Estimates for ideal, clean interfaces

ML-predicted r2SCAN+rVV10 gives Pm-3m ScRh3(111) on P63mc ZnO(0001)A (remark: this method failed a lab check: work of separation) a work of interfacial separation of 2.54 J/m^2. ML-predicted r2SCAN+rVV10 gives P63/mmc Zr(10-11) on Fm-3m NiSi2(111) a work of interfacial separation of 3.76 J/m^2. ML-predicted r2SCAN+rVV10 gives the Sc(0001)/Sn-terminated Ti2SnC(0001) interface (remark: this method has passed no lab check, and failed one on pairs that react) a work of separation (WoS) of 3.31 J/m^2. ML-predicted r2SCAN+rVV10 predicts that hexagonal LaCu2(10-11) on top of FeB-type ZrGe(001) has a work of interfacial separation of 2.07 J/m^2. ML-predicted r2SCAN+rVV10 predicts that P63/mmc Mg(10-10) on Pbcn V2C(010) has a work of interfacial separation of 2.71 J/m^2. ML-predicted r2SCAN+rVV10 gives cubic LuMg(110) on top of tetragonal CuGaS2(110) (remark: this method failed a lab check: work of separation) a work of interfacial separation of 2.43 J/m^2. ML-predicted r2SCAN+rVV10 predicts that fcc Co(100) on top of tetragonal BaCu2O2(112) (remark: this method failed a lab check: work of separation) has a work of interfacial separation of 1.89 J/m^2. ML-predicted r2SCAN+rVV10 gives fcc Ag(111) on top of cubic CsAu(100) (remark: this method failed a lab check: work of separation) a work of interfacial separation of 0.98 J/m^2. ML-predicted r2SCAN+rVV10 predicts that the Pb(001)/Sr-terminated SrZrO3(010) interface (remark: this method failed a lab check: a work of adhesion's change between two substrates) has a work of separation (WoS) of 0.62 J/m^2. ML-predicted r2SCAN+rVV10 gives tetragonal ZrSiS(001) on top of tetragonal BaMoO4(001) (remark: this method failed a lab check: work of separation) a work of interfacial separation of 0.38 J/m^2. ML-predicted r2SCAN+rVV10 predicts that Pnma PbBr2(001) on F-43m CdTe(111)A has a work of interfacial separation of 0.34 J/m^2. ML-predicted r2SCAN+rVV10 predicts that vacancy-ordered double perovskite Cs2ZrCl6(110) on top of tetragonal AlInAs2(100) [zincblende (110)] has a work of interfacial separation of 0.24 J/m^2.